Rough figures, taken from calculations and perturbed at random

We ran approximate HSE06 on Sr in place of one Hf atom beside Al in place of one Hf atom in HfO2 (Pca21) (remark: the host may rearrange around Al_Hf–Sr_Hf(0)) and found that its charge-neutral pair binding energy is 1.24 eV.